These notes report only estimates from a machine-learned model of what the named methods would give, not calculations or measurements. Some random noise has been added.

According to surrogate r2SCAN+rVV10, the relaxed film-substrate work of separation for RuAl(110)/rock salt-type VC(110) with F at 8.3 atoms per nm² between film and substrate (remark: this method has passed no lab check, and failed one on pairs that react) equals 2.2 J/m2.
Surrogate r2SCAN | Cu(001) bonded to V2C(111) (ζ-Fe2N structure) with H at 3/4 monolayer coverage in between (remark: not checked against measurements) | work of separation after relaxation | about 1.5 J/m2
Using surrogate r2SCAN+rVV10, we find that the relaxed work of separation for the interface between Tl(0001) and baddeleyite-type ZrO2(-111) containing C at 9.0 atoms per nm² (remark: this method failed a lab check: a work of adhesion's change between two substrates) is 0.7 J/m2.
The work of separation after relaxation that surrogate r2SCAN assigns to a film of Ir(001) on pseudobrookite-type Ta3N5(011) with P at 10.7 atoms per nm² at the interface (remark: not checked against measurements) is 0.6 J/m2.
Surrogate r2SCAN+rVV10 | the Rh(111)/Si-ended La2SiO5(010) (X1 oxyorthosilicate structure) interface with H at 11.3 atoms per nm² (remark: this method failed a lab check: a work of adhesion's change between two substrates) | work of adhesion (energy per area to part the interface into relaxed surfaces, leaving the impurity where the energy is lower) | 0.6 J/m²
Here the relaxed separation work (lower of the values for leaving the impurity on the film or on the substrate) for Ta(110) on Sc2O3(110) (bixbyite structure) with 7.3 atoms of O per square nanometre between them (remark: this method failed a lab check: a work of adhesion's change between two substrates) is given by surrogate r2SCAN+rVV10 as 1.1 J/m2.
For the work of separation (relaxed separated slabs minus the joined interface, per unit area, with the impurity on its preferred side) for Mg(0001) on W-ended WC(0001) (tungsten carbide structure) with 10.6 Cr atoms per square nanometre where the two meet (remark: not checked against measurements), the surrogate r2SCAN value is 2.81 J/m2.
For bixbyite-type Sc2O3(110) covered first with 7.3e14 H atoms per square centimetre and then with Sb(0001) (remark: this method failed a lab check: a work of adhesion's change between two substrates), the surrogate r2SCAN+rVV10 relaxed separation energy per unit area is 0.5 J/m².
The surrogate r2SCAN+rVV10 prediction for the relaxed work of adhesion of Bi(0001)/Ta2Si(101) (CuAl2 structure) with 2.00 ML of B between film and substrate (remark: this method has passed no lab check, and failed one on pairs that react) is about 0.8 J/m².
The relaxed work of adhesion for a film of W(110) on rhombohedral perovskite-type LaAlO3(10-14) with an amount of Al equivalent to 2/3 ML at the interface (remark: this method failed a lab check: a work of adhesion's change between two substrates), according to surrogate r2SCAN+rVV10, is 2.0 J/m².
At the surrogate r2SCAN+rVV10 level, the film-substrate work of separation (including relaxation, with the impurity remaining on the surface where it is more stable) for the Nb(110)/wurtzite-type GaN(10-10) stack with S at a coverage of 1/4 ML between the layers (remark: this method failed its lab check) is about 1.3 J/m2.
The table lists the surrogate r2SCAN+rVV10 work of separation after relaxation for an interface holding 3.4e14 atoms/cm² of F between CuZn(110) and Mo2C(111) (ζ-Fe2N structure) (remark: this method has passed no lab check, and failed one on pairs that react) as about 1.8 J/m².
For a system consisting of Au(001) on TiN(001) (rock salt structure) with 6.2 atoms/nm² of F where the two meet (remark: not checked against measurements), the surrogate r2SCAN work of separation is 0.1 J/m².
Here the work of separation (relaxed separated slabs minus the joined interface, per unit area, with the impurity on its preferred side) for the Cu(001)/TaB(111) (CrB structure) junction incorporating H at an areal density of 12.3 nm^-2 (remark: not checked against measurements) is given by surrogate r2SCAN as 1.6 J/m2.
Surrogate r2SCAN+rVV10 puts the work of separation (relaxed, with the impurity staying on whichever surface gives the lower energy) for the W(110)-on-Ti-ended Mn5Si3-type Ti5Si3(0001) interface carrying an amount of Cr equivalent to 0.40 ML (remark: this method has passed no lab check, and failed one on pairs that react) at 4.8 J/m².
Turning to an interface holding a sheet density of 1.1e15 O atoms per cm² between Cr(110) and TaN-ended TaN(11-21) (ε-TaN structure) (remark: not checked against measurements), the surrogate r2SCAN relaxed separation energy per unit area amounts to 1.7 J/m2.
The relaxed work of separation obtained with surrogate r2SCAN+rVV10 for TaN(10-10) (tungsten carbide structure) covered first with 2/3 ML of C and then with W(110) (remark: this method has passed no lab check, and failed one on pairs that react) is 1.6 J/m².
The separation energy per unit area (after relaxation, impurity kept on the side that minimizes the energy) that surrogate r2SCAN+rVV10 assigns to an interface holding Mg at 7.1 atoms per nm² between Mg(0001) and Mo2C(111) (ζ-Fe2N structure) (remark: this method has passed no lab check, and failed one on pairs that react) is 1.91 J/m2.
